Every entry in this file is a machine-learned estimate of what the listed functional would return, not a calculated or measured result. Some random noise has been added.

Estimated HSE06 puts the binding energy for interstitial F and one F atom in place of a host As atom in adjacent positions in the zinc-blende AlAs lattice (remark: all defects neutral) at about 3.7 eV.
Within estimated HSE06, the neutral-state binding energy for Mg at a site normally held by La in the first coordination shell of Ru on the La sublattice in hexagonal La2O3 comes to 0.80 eV.
If you need the neutral-pair binding energy for a single Zr adatom as a nearest neighbour of an extra Ag atom on the monolayer in monolayer MoS2, estimated HSE06 gives 2.0 eV.
In the estimated HSE06 description of an extra W atom between lattice sites and the H interstitial side by side in ZrSiO4 (I41/amd) (remark: all defects neutral), the pairwise binding energy is about 1.1 eV.
Entry for Mo substituting for Ga next to one F atom in an interstitial position in GaSb: estimated HSE06 neutral binding energy (referenced to the two isolated neutral defects, positive if pairing is favoured) = 1.4 eV.
The estimated HSE06 prediction for the binding energy of the Zr-on-Si substitution with a vacant C site as its nearest neighbour in 4H-SiC (remark: all defects neutral) is about 2.2 eV.
Estimated HSE06 predicts the binding energy (cost of moving the two defects far apart, all species neutral) for interstitial B in the first coordination shell of F occupying one O site in rutile TiO2 to be 0.0 eV.
Question: For substitutional Au on the In site paired with the Fe_In substitutional defect at nearest-neighbour distance in bixbyite In2O3, what is the neutral-pair binding energy in estimated HSE06? Answer: 0.2 eV.
The entry for the Ag interstitial and one Sb atom in place of a host Cd atom side by side in zinc-blende CdTe (remark: all defects neutral) records the estimated HSE06 defect-pair binding energy as 0.8 eV.
For reference, the estimated HSE06 defect-pair binding energy for one C atom in an interstitial position adjacent to Na at an interstitial site in BAs (remark: all defects neutral) is 1.0 eV.
For reference, the estimated HSE06 neutral complex binding energy for one Zn atom in place of a host W atom paired with an adsorbed Al atom at nearest-neighbour distance in monolayer WS2 is about 3.26 eV.
The entry for the Pt-on-N substitution next to an interstitial Ni atom in Si2N2O (Cmc21) records the estimated HSE06 pairing energy (isolated neutral defects minus neutral pair, positive if bound) as 3.8 eV.
For the 1NN complex of one Bi atom in place of a host Ga atom with one F atom in an interstitial position in zinc-blende GaSb, estimated HSE06 gives the pair dissociation energy (energy needed to split the neutral pair into isolated neutral defects) as 1.9 eV.
Evaluating the pairing energy (isolated neutral defects minus neutral pair, positive if bound) for the Li_i defect immediately neighbouring interstitial Zr in rutile SnO2 with estimated HSE06 gives 0.00 eV.
For reference, the estimated HSE06 defect binding energy (pair and separate parts all uncharged, positive means bound) for the Be_W substitutional defect adjacent to a vacant W site in monolayer WS2 is 1.2 eV.
Note that the estimated HSE06 complex binding energy (sum of the two neutral formation energies minus that of the neutral pair) for substitutional Br on the As site with an interstitial Cu atom as its nearest neighbour in BAs (F-43m) is 0.8 eV.
Within the estimated HSE06 approximation, the neutral-pair binding energy (positive when the pair is more stable than its separate neutral parts) for the Fe_i defect immediately neighbouring the Li interstitial in GaN (P63mc) takes the value about 1.07 eV.
In the case of zinc-blende GaSb containing substitutional Ni on the Ga site and a single Sb vacancy as nearest neighbours, the binding energy (drop in energy from two distant neutral defects to one neutral pair) from estimated HSE06 is 0.4 eV.
